Throughout this document, values are a machine-learned model's estimates of what the named functional would produce, not calculations or measurements. Some random noise has been added.

Using ML-predicted HSE06, we find that the trap binding energy (last interstitial only, all species neutral, positive if trapped) for an interstitial boron atom trapped by a monovacancy with three Be substituted in its first shell in diamond cubic Si (No. 227) is 3.2 eV.
With the ML-predicted r2SCAN functional, the relaxed adhesion energy (work per area to split the interface, minimized over which surface keeps the impurity) for Cr(110) bonded to ZnO(10-10) with an amount of chlorine equivalent to 0.19 ML in between (remark: not checked against measurements) works out to about 0.7 J/m2.
The ML-predicted HSE06 number for the binding energy (positive if they attract) (between neutral defects) of a defect pair of F in an interstitial position and Zr in an interstitial position (F_i–Zr_i) in α-Ge is 1.7 eV.
For the solute segregation energy (energy with the dopant at its preferred interface site less that with it in the semiconductor) of boron on a host lattice site located at the Si(111)/Hf5Ge3 boundary (remark: an idealized interface), ML-predicted r2SCAN yields -1.22 eV.
The short answer is that the ML-predicted HSE06 Eb for neutral pair from neutral constituents (positive = bound) for a Co–Na defect pair (Co_Zr–Na_Zr) in baddeleyite (zirconium oxide) is 0.0 eV.
The ML-predicted r2SCAN relaxed film-substrate work of separation for TiN(001)/Al-ended V2AlC(0001) with 0.45 ML of chlorine between film and substrate (remark: not checked against measurements) is 0.4 J/m2.
For the Ca (fcc)/SiGe(110) heterointerface hosting phosphorus on a host lattice site (remark: an idealized interface), the dopant segregation energy (positive if the dopant prefers the semiconductor interior to every interface site) expected from ML-predicted r2SCAN is about -1.4 eV.
The ML-predicted HSE06 number for the incremental interstitial binding energy of a complex of one vacancy and three C on adjoining lattice sites in diamond cubic Si (Fd-3m) with a single chromium interstitial attached (remark: all defects neutral) is about 3.35 eV.
